Task: estimate the ML-r2SCAN+rVV10 result for a (0001) slab of WMoSe₄ (#187).
Answer: surface energy 0.17 J/m²

Task: estimate the ML-r2SCAN+rVV10 result for the (001) surface of CaGa2O2 (I41/amd).
Answer: surface energy 0.80 J/m²

Task: estimate the ML-r2SCAN meta-GGA result for the (110) surface of NaSrBaSi4O10F (P-1).
Answer: surface energy 0.81 J/m²

Q: What does ML-r2SCAN meta-GGA give for a (001) slab of Ti₆In₄SiGeN₄ (#38)?
A: The surface energy is 0.47 J/m².